Estimates, from a fitted model

Columns: ML-estimated lattice thermal conductivity [W/m·K]; ML-estimated formation enthalpy [eV per atom]; ML-estimated Debye temperature θ_D [K]; ML-estimated thermal conductivity [W/(m K)]
MnSb2Se is 1.47 -0.34 200 3.5
La0.16Bi1.84S3 (space group #12) is 0.84 -0.46 200 0.68
EuSn2Au2 (space group I4/mmm) is 1.49 -0.56 160 22
Eu3InAs3 (space group #62) is 1.17 -1.2 220 1.3
Li2SiAs4Zn3 is 3.27 -0.44 330 3.3
AgHgGaS3 is 0.62 -0.49 200 0.51
Yb0.94Fe4Ge0.08Sb11.99 is 1.22 -0.19 290 1.5
Ga0.8In0.2V4Se8 (space group #216) is 2.34 -0.9 280 1.8